# Properties predicted by machine learning for known or invented materials (not calculations)

With ML-r²SCAN+rVV10 with HSE06 band edges, we obtain for Li in an interstitial position (Li_i) in orthorhombic Ba1 Cu1 Sc1 Se1 Te2 [Cmcm] (growth conditions most conducive to defect formation) (remark: further charges may be stable) a formation energy with Fermi level in mid gap of 0.83 eV.
Calculations on the a-SiO2/a-HfO2 interface with Nb–Sc oxide interlayer (cation ratio 50:50) with ML-r²SCAN (remark: a learned potential made the glass; this method failed a lab check; the HfO2 is largely crystalline) yield a threshold shift of -0.110 V.